Machine-learned estimates follow: all values approximate what the named method would give, and none is a calculation or measurement. Some random noise has been added.

The entry for a nearest-neighbor Li_Sr–Clᵢ pair in tetragonal SrTiO₃ (I4/mcm) records the ML-HSE06 hybrid DFT binding energy E_b (neutral defects, positive if bound) as 2.24 eV.
The short answer is that the ML-HSE06 hybrid DFT binding energy (neutral defects, > 0 is attractive) for Cd on B's site next to interstitial Al in BN (F-43m) is 5.4 eV.
For the As_Y–B_i pair in cubic Y2O3, ML-HSE06 hybrid DFT gives the binding energy (neutral defects, energy cost of separating the pair) as 3.6 eV.
The ML-HSE06 hybrid DFT prediction for the binding energy for neutral defects (energy released on pairing) of Pd on Ti's site next to Zn on Ti's site in tetragonal SrTiO3 (I4/mcm) is 0.8 eV.
The ML-HSE06 hybrid DFT result for the pair binding energy for neutral pair from neutral constituents (positive if bound) of the Au_i–Sb_As complex in cubic boron monoarsenide (F-43m, no. 216) is 0.7 eV.
Entry for a molybdenum interstitial adjacent to phosphorus on the oxygen site in rhombohedral AlLaO$_{3}$: ML-HSE06 hybrid DFT association energy (neutral pair from neutral constituents, isolated defects minus complex) = about 4.9 eV.
If you need the E_bind (energy released on pairing) for neutral defects for a Pd interstitial defect complexed with Mn at the Zr position (Pd_i–Mn_Zr) in monoclinic zirconium dioxide, ML-HSE06 hybrid DFT gives 4.6 eV.
